Machine-learning estimates, not calculations

When the nearest-neighbour pair of substitutional F on the C site and interstitial Fe in 4H-SiC is calculated with ML-HSE06 (remark: shallow levels aren't counted), the energy of the 0/-1 transition below the conduction band bottom is 0.29 eV.

We ran ML-estimated HSE06 on Fe at a site normally held by Hf directly beside Ca occupying one Hf site in monoclinic HfO2 (P21/c) (remark: shallow levels aren't counted) and found that its transition level above valence band (+1/0) is 0.54 eV.

When Te on Si's site next to interstitial vanadium (V, which isn't a vacancy) in diamond cubic Si (Fd-3m) is calculated with surrogate HSE06, the E$_b$ (neutral pair from neutral constituents, positive if bound) is 0.98 eV.

When a Sc_Al substitution beside In replacing an Al atom in theta-Al2O3 is calculated with ML-HSE06, the binding energy (positive if they attract) (In_Al(0) + Sc_Al(0) → In_Al–Sc_Al(0)) is 0.01 eV.